Estimated by a model fitted to DFT

orthorhombic FeAl3Si2(001)/body-centered cubic Ag3PO4(100) interface; ML-r²SCAN+rVV10 (remark: this method failed a lab check: work of separation); work of separation per unit area 2.84 J/m^2
Pnma Ir2Si(010) on Im-3m K(110); ML-r²SCAN+rVV10; work of separation per unit area 1.4 J/m^2
Mg(0001)/HfO2(001) (baddeleyite structure) interface; ML-r²SCAN+rVV10 (remark: this method failed a lab check: a work of adhesion's change between two substrates); interface separation energy 1.12 J/m^2
tetragonal Pt2Si(112)/orthorhombic CrB(010) interface; ML-r²SCAN+rVV10; work of separation per unit area 3.71 J/m^2
orthorhombic ZrPtGe(100)/zircon-type HfSiO4(101) interface; ML-r²SCAN+rVV10 (remark: this method failed a lab check: work of separation); work of separation per unit area 2.25 J/m^2
C2/m Ga4GeO8(20-1) on F-43m InSb(111)B; ML-r²SCAN+rVV10; work of separation per unit area 0.67 J/m^2
zircon-type CaCrO4(100)/monoclinic NdPO4(001) interface; ML-r²SCAN+rVV10; work of separation per unit area 1.08 J/m^2
I4/mmm Bi2O2Se(112) on F-43m ZnSe(110); ML-r²SCAN+rVV10; work of separation per unit area 0.48 J/m^2
hexagonal MgB2(0001)/cubic BN(111)B interface; ML-r²SCAN+rVV10 (remark: this method failed a lab check: work of separation); work of separation per unit area 4.26 J/m^2
P63/mcm Ti5Si3(10-10) on Fd-3m ZrW2(100); ML-r²SCAN+rVV10; work of separation per unit area 4.37 J/m^2
Pmmn Cu3Sn(100) on P63/mmc Tc(10-10); ML-r²SCAN+rVV10; work of separation per unit area 3.51 J/m^2
CrB-type NiB(010)/bcc Cs(110) interface; ML-r²SCAN+rVV10; work of separation per unit area 0.93 J/m^2
antifluorite Rh2P(111)/CaFe2O4-type SrY2O4(001) interface; ML-r²SCAN+rVV10 (remark: this method failed a lab check: work of separation); work of separation per unit area 1.16 J/m^2
NaCl-type TbAs(100)/B2 ThTe(110) interface; ML-r²SCAN+rVV10; work of separation per unit area 1.38 J/m^2
CoAl(110)/LaScO3(001) (orthorhombic perovskite structure) interface; ML-r²SCAN+rVV10 (remark: this method failed a lab check: a work of adhesion's change between two substrates); interface separation energy 1.56 J/m^2
Zr(0001)/LaAlO3(10−14) (rhombohedral perovskite structure) interface; ML-r²SCAN+rVV10 (remark: this method failed a lab check: a work of adhesion's change between two substrates); interface separation energy 2.42 J/m^2
face-centered cubic Ag(100)/antiperovskite Ti3AlC(100) interface; ML-r²SCAN+rVV10; work of separation per unit area 2.88 J/m^2
cubic HfN(100)/α-Ta(110) interface; ML-r²SCAN+rVV10; work of separation per unit area 3.01 J/m^2
face-centered cubic Pt(110)/cubic ScPt3(111) interface; ML-r²SCAN+rVV10; work of separation per unit area 3.94 J/m^2
Li(110)/TiAl-terminated Ti3AlN(001) (antiperovskite structure) interface; ML-r²SCAN+rVV10 (remark: this method has passed no lab check, and failed one on pairs that react); interface separation energy 1.7 J/m^2
bct In(001)/tetragonal Nb4N5(001) interface; ML-r²SCAN+rVV10; work of separation per unit area 1.05 J/m^2
orthorhombic ScGe2(010)/bct In(001) interface; ML-r²SCAN+rVV10; work of separation per unit area 1.58 J/m^2
Fe2P-type Pd2Si(11-21)/cubic Laves phase HfMo2(111) interface; ML-r²SCAN+rVV10; work of separation per unit area 4.56 J/m^2
hexagonal CaAgP(10-10)/hexagonal InN(0001)A interface; ML-r²SCAN+rVV10; work of separation per unit area 1.97 J/m^2